Surrogate-model predictions

Fm-3m Ni(111) on P4/mmm MnPt(101) by surrogate r2SCAN+rVV10 => work per unit area to separate the interface into two free surfaces 3.92 J m⁻²
tetragonal Nb5Si3(110)/chalcopyrite CuInTe2(110) junction by surrogate r2SCAN+rVV10 (remark: this method failed a lab check: work of separation) => work per unit area to separate the interface into two free surfaces 2.41 J m⁻²
orthorhombic Ag3PS4(100)/marcasite-type OsSb2(101) junction by surrogate r2SCAN+rVV10 => work per unit area to separate the interface into two free surfaces 1.28 J m⁻²
Fm-3m KBr(100) on Cmc21 K2Se3(110) by surrogate r2SCAN+rVV10 => work per unit area to separate the interface into two free surfaces 0.19 J m⁻²
Im-3m Fe(111) on Pm-3m TiIr3(111) by surrogate r2SCAN+rVV10 => work per unit area to separate the interface into two free surfaces 4.13 J m⁻²
tetragonal TaP(101)/orthorhombic Pt2Ge3(100) junction by surrogate r2SCAN+rVV10 => work per unit area to separate the interface into two free surfaces 3.39 J m⁻²
cubic La(110)/CsCl-type PrHg(111) junction by surrogate r2SCAN+rVV10 => work per unit area to separate the interface into two free surfaces 1.94 J m⁻²
F-43m AlSb(100) on F-43m CuI(100) by surrogate r2SCAN+rVV10 => work per unit area to separate the interface into two free surfaces 0.97 J m⁻²
Fm-3m Co(100) on Cmcm Ta3N5(001) by surrogate r2SCAN+rVV10 (remark: this method failed a lab check: work of separation) => work per unit area to separate the interface into two free surfaces 2.64 J m⁻²
B2 TiTc(111)/tetragonal WSi2(110) junction by surrogate r2SCAN+rVV10 => work per unit area to separate the interface into two free surfaces 5.08 J m⁻²
Fm-3m LiCl(100) on P-3m1 Tm2O2S(01-11) by surrogate r2SCAN+rVV10 => work per unit area to separate the interface into two free surfaces 0.66 J m⁻²
hexagonal Ta2AlC(0001)/trigonal IrGe4(0001) junction by surrogate r2SCAN+rVV10 => work per unit area to separate the interface into two free surfaces 4.25 J m⁻²
L10 MnPt(001)/cubic CdF2(111) junction by surrogate r2SCAN+rVV10 (remark: this method failed a lab check: work of separation) => work per unit area to separate the interface into two free surfaces 1.27 J m⁻²
tetragonal ZrH2(101)/half-Heusler DyNiSb(110) junction by surrogate r2SCAN+rVV10 (remark: this method failed a lab check: work of separation) => work per unit area to separate the interface into two free surfaces 1.82 J m⁻²
hexagonal NbN(10-10)/bcc V(110) junction by surrogate r2SCAN+rVV10 => work per unit area to separate the interface into two free surfaces 4.98 J m⁻²
P-6m2 WC(11-20) on P4/mmm MnPt(110) by surrogate r2SCAN+rVV10 => work per unit area to separate the interface into two free surfaces 3.79 J m⁻²
cubic LiCl(100)/cubic AlAs(100) junction by surrogate r2SCAN+rVV10 => work per unit area to separate the interface into two free surfaces 0.33 J m⁻²
I4/mmm NbPd3(101) on P21/c MoO2(10-1) by surrogate r2SCAN+rVV10 => work per unit area to separate the interface into two free surfaces 3.15 J m⁻²
fluorite ThO2(110)/cubic AgCl(100) junction by surrogate r2SCAN+rVV10 => work per unit area to separate the interface into two free surfaces 0.96 J m⁻²
hexagonal K3Bi(10-11)/trigonal PtS2(0001) junction by surrogate r2SCAN+rVV10 => work per unit area to separate the interface into two free surfaces 0.6 J m⁻²
MAX-phase Ti2GaN(0001)/fcc Al(110) junction by surrogate r2SCAN+rVV10 => work per unit area to separate the interface into two free surfaces 3.71 J m⁻²
cubic PdCu3(111)/trigonal ZrTe2(0001) junction by surrogate r2SCAN+rVV10 => work per unit area to separate the interface into two free surfaces 1.22 J m⁻²
tetragonal MnAl(201)/trigonal CaI2(0001) junction by surrogate r2SCAN+rVV10 (remark: this method failed a lab check: work of separation) => work per unit area to separate the interface into two free surfaces 0.32 J m⁻²
orthorhombic RuGa2(001)/hexagonal PbI2(0001) junction by surrogate r2SCAN+rVV10 => work per unit area to separate the interface into two free surfaces 0.62 J m⁻²
rock-salt TbTe(100)/tetragonal Na2HgO2(110) junction by surrogate r2SCAN+rVV10 (remark: this method failed a lab check: work of separation) => work per unit area to separate the interface into two free surfaces 1.05 J m⁻²
tetragonal TaAs(103)/rhombohedral PtTe(0001) junction by surrogate r2SCAN+rVV10 => work per unit area to separate the interface into two free surfaces 0.67 J m⁻²
cubic RbBr(110)/tetragonal MnF2(110) junction by surrogate r2SCAN+rVV10 => work per unit area to separate the interface into two free surfaces 0.43 J m⁻²
orthorhombic BaPd(111)/orthorhombic NiSi(111) junction by surrogate r2SCAN+rVV10 => work per unit area to separate the interface into two free surfaces 2.52 J m⁻²
rhombohedral GaF3(11-20)/trigonal SrMg2As2(10-11) junction by surrogate r2SCAN+rVV10 => work per unit area to separate the interface into two free surfaces 0.96 J m⁻²
tetragonal Pd4Se(100)/tetragonal CuAu(101) junction by surrogate r2SCAN+rVV10 => work per unit area to separate the interface into two free surfaces 3 J m⁻²
orthorhombic Y3Ge5(001)/antifluorite Ir2P(100) junction by surrogate r2SCAN+rVV10 => work per unit area to separate the interface into two free surfaces 5.41 J m⁻²
orthorhombic SrRuO3(010)/bcc Mo(100) junction by surrogate r2SCAN+rVV10 => work per unit area to separate the interface into two free surfaces 4.6 J m⁻²